Formula; Space group; Case; Functional; Remark; IP [eV]
orthorhombic lithium tantalum selenide (Li3TaSe4); Pnma; (013) slab, from the bulk band edges; ML-r²SCAN+rVV10; -; 5.95
orthorhombic In4SeS5(010); Pmmn; from the bulk band edges; ML-DFT-r2SCAN; -; 6.60
orthorhombic Zr5O2N4I4(111); Pmm2; from the bulk band edges; ML-DFT-HSE06; -; 5.68
triclinic Cs3DyRuS3IO5(001); P1; from the bulk band edges; ML-DFT-HSE06; 4f levels left out; 4.43
rhombohedral Rb2Ba3Si4Te4O24(0001); R-3; from the bulk band edges; ML-DFT-HSE06; -; 5.61
orthorhombic AlSbO4(120); Cmmm; from the bulk band edges; ML-DFT-r2SCAN; -; 7.98
La(N3)2; P21/m; (001) surface, from the bulk band edges; ML-DFT-HSE06; -; 7.10
orthorhombic yttrium copper oxide (Y2CuO4); Cmce; (010) slab, from the bulk band edges; ML-DFT-r2SCAN; -; 6.04
triclinic C28H34(10-1); P-1; from the bulk band edges; ML-DFT-r2SCAN; -; 4.78
BaSrFe4O7; Cc; (010) surface, from the bulk band edges; ML-DFT-HSE06; -; 4.96
monoclinic potassium thorium chloride (K2ThCl6); C2/c; (010) slab, from the bulk band edges; ML-DFT-HSE06; -; 7.29
triclinic C17H22N2O2(011); P1; from the bulk band edges; ML-DFT-HSE06; -; 5.86
orthorhombic K2PtSeS(011); Imm2; from the bulk band edges; ML-r²SCAN+rVV10; -; 3.26
YAlCSe; P63mc; (0001) surface, from the bulk band edges; ML-DFT-r2SCAN; -; 6.13
orthorhombic Ca3B2As4(010); Pnnm; from the bulk band edges; ML-r²SCAN+rVV10; -; 3.79
orthorhombic strontium nitride (SrN3); Aea2; (120) slab, from the bulk band edges; ML-DFT-HSE06; -; 3.61